Learned estimates of DFT results for real and hypothetical materials (not simulated directly):

compound  symmetry  functional  remark  top zone-centre optical mode [cm⁻¹]
sodium tantalum titanium oxide (NaTaTiO5)  P-4  ML-r2SCAN  without LO-TO splitting  937